crystal, symmetry, case, theory, remark, formation energy with Fermi level at valence band top (charge -1) [eV]
CdK6P2Te, R-3m, "hydrogen interstitial defect (H_{i}), growth conditions most conducive to defect formation", ML-r²SCAN+rVV10 with HSE06 band edges, further charges may be stable, 2.51
chalcopyrite copper indium ditelluride, -, "hydrogen interstitial defect (H_{i}), growth conditions most conducive to defect formation", ML-r²SCAN+rVV10 with HSE06 band edges, further charges may be stable, 2.53
UPaLiO6, P3_112, "lithium-on-uranium antisite defect (Li_{U}), growth conditions most conducive to defect formation", ML-r²SCAN with HSE06 band edges, further charges may be stable, 7.28
CuSrSbOSe2, P2_1/m, "magnesium replacing copper (Mg_{Cu}), growth conditions most conducive to defect formation", ML-r²SCAN with HSE06 band edges, further charges may be stable, 3.92
Zn2Ge2AsP3, C2, "magnesium replacing zinc (Mg_{Zn}), growth conditions most conducive to defect formation", ML-r²SCAN with HSE06 band edges, further charges may be stable, 2.66
Sr2PO3N, Pnma, "calcium replacing nitrogen (Ca_{N}), growth conditions most conducive to defect formation", ML-r²SCAN with HSE06 band edges, further charges may be stable, 9.23
BAl3P4, P-43m, "carbon replacing phosphorus (C_{P}), growth conditions most conducive to defect formation", ML-r²SCAN with HSE06 band edges, further charges may be stable, 2.38
BiLiRb2As2, Cmce, "arsenic interstitial (As_{i}), growth conditions most conducive to defect formation", ML-r²SCAN+rVV10 with HSE06 band edges, further charges may be stable, 2.09
ZnSnAsP, I212121, "Al on Zn's site, in the growth that favours it most", ML-r²SCAN+rVV10 with HSE06 band edges, further charges may be stable, 2.76
Al3AsSe6, P2_1/m, "aluminum vacancy defect (v_{Al}), growth conditions most conducive to defect formation", ML-r²SCAN+rVV10 with HSE06 band edges, further charges may be stable, 1.65
ordered Hf0.75Zr0.25O2, P-1, "aluminum replacing zirconium (Al_{Zr}), growth conditions most conducive to defect formation", ML-r²SCAN with HSE06 band edges, further charges may be stable, 3.85
BaCu2GeS4, P3121, "N on S's site, in the growth that favours it most", ML-r²SCAN with HSE06 band edges, further charges may be stable, 3.59
RhK2RbH6, Fm-3m, "iron replacing rhodium (Fe_{Rh}), growth conditions most conducive to defect formation", ML-r²SCAN with HSE06 band edges, further charges may be stable, 4.56
HgMnS4C4N4, I-4, "nitrogen-on-carbon antisite defect (N_{C}), growth conditions most conducive to defect formation", ML-r²SCAN with HSE06 band edges, further charges may be stable, 3.73
erbium(III) phosphate, I4_1/amd, "chlorine replacing oxygen (Cl_{O}), growth conditions most conducive to defect formation", ML-r²SCAN with HSE06 band edges, further charges may be stable, 8.32
zirconium(IV) fluoride, P2_1/c, "hydrogen interstitial defect (H_{i}), growth conditions most conducive to defect formation", ML-r²SCAN with HSE06 band edges, further charges may be stable, 8.72
BeGe2P2, C2, "germanium-on-beryllium antisite defect (Ge_{Be}), growth conditions most conducive to defect formation", ML-r²SCAN+rVV10 with HSE06 band edges, further charges may be stable, 3.56
potassium acid fluoride, I4/mcm, "barium replacing potassium (Ba_{K}), growth conditions most conducive to defect formation", ML-r²SCAN with HSE06 band edges, further charges may be stable, 11.37
boron disulfide, P2_1/c, "bromine replacing sulfur (Br_{S}), growth conditions most conducive to defect formation", ML-r²SCAN+rVV10 with HSE06 band edges, further charges may be stable, 4.12
CuAlS2, P-4m2, "N on S's site, in the growth that favours it most", ML-r²SCAN with HSE06 band edges, further charges may be stable, 2.77
Ag2CdGeTe2Se2, C2, "N on Se's site, in the growth that favours it most", ML-r²SCAN+rVV10 with HSE06 band edges, further charges may be stable, 3.34
stillwellite-type barium borophosphate, -, "selenium replacing oxygen (Se_{O}), growth conditions most conducive to defect formation", ML-r²SCAN with HSE06 band edges, further charges may be stable, 7.41
ordered Hf0.5Zr0.5O2, P-1, "platinum replacing hafnium (Pt_{Hf}), growth conditions most conducive to defect formation", ML-r²SCAN with HSE06 band edges, further charges may be stable, 4.96
CaSnAsP, I212121, "Ca vacancy, in the growth that favours it most", ML-r²SCAN+rVV10 with HSE06 band edges, further charges may be stable, 2.40
SnCdAsP, I2_12_12_1, "boron replacing tin (B_{Sn}), growth conditions most conducive to defect formation", ML-r²SCAN+rVV10 with HSE06 band edges, further charges may be stable, 2.36
iron diselenide, Pnnm, "phosphorus replacing selenium (P_{Se}), growth conditions most conducive to defect formation", ML-r²SCAN with HSE06 band edges, further charges may be stable, 1.41
AgHg2AlSi4, I-4, "Mg on Al's site, in the growth that favours it most", ML-r²SCAN+rVV10 with HSE06 band edges, further charges may be stable, 0.90
InSbS3, Pnma, "nitrogen replacing sulfur (N_{S}), growth conditions most conducive to defect formation", ML-r²SCAN+rVV10 with HSE06 band edges, further charges may be stable, 3.48
ZnRb4P2, R-3m, "zinc-on-phosphorus antisite defect (Zn_{P}), growth conditions most conducive to defect formation", ML-r²SCAN+rVV10 with HSE06 band edges, further charges may be stable, 3.13
O2Al2TeSe3, C2, "magnesium replacing oxygen (Mg_{O}), growth conditions most conducive to defect formation", ML-r²SCAN with HSE06 band edges, further charges may be stable, 5.09
Ca5P8, C2/m, "germanium replacing phosphorus (Ge_{P}), growth conditions most conducive to defect formation", ML-r²SCAN with HSE06 band edges, further charges may be stable, 1.43
double perovskite strontium yttrium tantalate, -, "hydrogen interstitial defect (H_{i}), growth conditions most conducive to defect formation", ML-r²SCAN with HSE06 band edges, further charges may be stable, 6.33